Output of a DFT surrogate for materials that may not exist (not calculations):

crystal & symmetry & theory & result \\
\hline
Zr2BiO2 & No. 164 & ML-r2SCAN+rVV10 & plasma frequency 4.1 eV \\
GdSi/3C-SiC(110) interface & - & ML-r²SCAN & γ_int 2.1 J m⁻² \\